Approximate values from a learned model for possibly hypothetical materials (not calculations)

| Crystal | Space group | System | Theory | Remark | Result |
|---|---|---|---|---|---|
| ZrSi2-type HfGe$_2$(010)/orthorhombic Sc$_2$Se$_3$(111) stack | - | - | ML-r²SCAN+rVV10 with HSE06 band edges | this method failed a lab check | n-type Schottky barrier 0.21 eV |
| TiRhZn | P4/nmm | - | ML-r²SCAN | - | predicted E$_g$ 0.00 eV |
| melt-quenched amorphous Sb$_{28}$Se$_{49}$Sn$_{23}$ | - | - | ML-r²SCAN+rVV10 | a learned potential made the glass | density ρ 5.54 g cm⁻³ |
| ZrSn$_7$O$_{16}$ | Immm | oxygen vacancy hopping, ion charge: -2, path: the easiest | ML-r²SCAN on a learned potential's paths | - | migration barrier 1.28 eV |
| Sr8Ca12Ga10N5 | P-62m | - | ML-r²SCAN | - | bulk modulus B$_0$ 41.9 GPa |
| Ga$_3$InP$_4$ | I$\bar{4}$2m | (102)-oriented surface | ML-r²SCAN+rVV10 | - | VBM depth below vacuum 5.55 eV |
| Mg3Fe7Ni9Pd5 | I4/mmm | (001) surface | ML-r²SCAN | - | E$_{surf}$ 1.27 J m⁻² |
| cubic C(110) on top of orthorhombic GeAsSe(001) | - | - | ML-r²SCAN+rVV10 | this method failed a lab check | ideal work of separation 0.78 J m⁻² |
| KLuMg$_6$S$_8$ | P$\bar{3}$m1 | (01$\bar{1}$3)-oriented surface | ML-r²SCAN+rVV10 | - | E$_{surf}$ 0.72 J m⁻² |
| ZnAlYS | Pmn21 | - | ML-r²SCAN | - | predicted E$_g$ 0.00 eV |
| Pm-3m YPt3(111) on Fm-3m Li3Sb(110), fit 3 | - | - | ML-r²SCAN+rVV10 with HSE06 band edges | this method failed a lab check | n-type Schottky barrier 0.57 eV |
| CdGaBiSe | P6$_3$mc | - | ML-r²SCAN+rVV10 | - | E$_f$ -0.31 eV atom⁻¹ |
| AuPS | Pca21 | N on S's site, in the growth that favours it most | ML-r²SCAN+rVV10 with HSE06 band edges | further charges may be stable | defect formation energy at mid-gap 2.87 eV |
| BiCuP$_2$S$_6$ | R$\bar{3}$ | temperature: 300 | ML-r²SCAN+rVV10 | - | r2SCAN-BTE orientationally averaged lattice thermal conductivity at 300 K in the isotopically pure limit 1.49 W/m-K |
| Sr$_2$CoSn$_8$ | P4/mmm | - | ML-r²SCAN | - | bulk modulus B$_0$ 49.9 GPa |
| NaGd4S5 | I4/m | - | ML-r²SCAN+D4 | - | predicted E$_g$ 0.00 eV |
| crystalline HfOsC$_2$/a-Al$_2$O$_3$ | - | - | ML-r²SCAN | a learned potential made the glass; this method failed a lab check | metal gate effective work function 4.09 eV |
| ScGa | Pm$\bar{3}$m | - | ML-r²SCAN | - | bulk modulus B$_0$ 84 GPa |
| Ba$_2$O(CN$_2$) | Ibam | - | ML-rev-vdW-DF2 | - | E$_f$ -1.45 eV atom⁻¹ |
| monolayer HfSe2 on Pt(110) | - | - | ML-r²SCAN+rVV10 | - | rigid work of separation 1.48 J m⁻² |
| Li$_2$TaNbO$_6$ | R3 | point defect La$_{\mathrm{Ta}}$ | an ML model of the study of a defect (r²SCAN, against HSE06's band edges, with one trapped carrier's self-interaction removed) | further charges may be stable | ΔH$_f$ of the defect at E$_F$ = E$_{VBM}$ + E$_g$/2 in its most favorable growth limit 2.82 eV |
| junction between Si$_{0.4375}$Ge$_{0.5}$Sn$_{0.0625}$ and Si$_{0.59375}$Ge$_{0.40625}$ on a (110) Si$_{0.21875}$Ge$_{0.78125}$ substrate | - | - | ML-HSE06 + spin-orbit coupling | this method failed a lab check | valence-band offset (first layer minus the second layer) 0.17 eV |
| BaZnF$_4$ | Cmc2$_1$ | point defect H$_{\mathrm{i}}$, in the growth that favours it most | ML-r²SCAN with HSE06 band edges | further charges may be stable | defect formation energy at mid-gap 0.89 eV |
| melt-quenched amorphous Ta$_{0.33}$Zr$_{0.32}$Hf$_{0.23}$Si$_{0.12}$O$_{2.165}$ | - | - | ML-r²SCAN | a learned potential made the glass | static relative permittivity 17.4 |
| Ba$_2$LaTi$_3$O$_9$ | Cmmm | - | ML-r²SCAN+U | - | plasma energy ħω_p 2.20 eV |
| CuAu(101) on CaO(110) (rock salt structure) | - | - | ML-r²SCAN+rVV10 with HSE06 band edges | - | n-type Schottky barrier 2.51 eV |
| Ca$_3$La$_3$Cu$_2$Ge$_3$F$_5$ | R$\bar{3}$ | - | ML-r²SCAN | - | predicted E$_g$ 0.00 eV |
| HfRh/BP(001) contact | - | - | ML-r²SCAN | - | γ$_{int}$ 0.67 J m⁻² |
| Cu$_2$GaAlO$_4$ | P$\bar{3}$m1 | point defect H$_{\mathrm{i}}$ | ML-r²SCAN with HSE06 band edges | further charges may be stable | E(+/0) - E$_{VBM}$ 0.99 eV |
| KZn3Cd7Ga5S18 | Pna2_1 | - | ML-r²SCAN+rVV10 | - | conduction-band effective mass 0.228 m₀ |
| LaS/Si(001) contact | - | - | ML-r²SCAN with HSE06 band edges | this method failed a lab check | n-type Schottky barrier 0.49 eV |
| MgThO$_3$ | Pnma | point defect Li$_{\mathrm{Mg}}$ | an ML model of the study of a defect (r²SCAN, against HSE06's band edges) | further charges may be stable | ΔH$_f$ of the defect at E$_F$ = E$_{VBM}$ + E$_g$/2 in its most favorable growth limit -0.74 eV |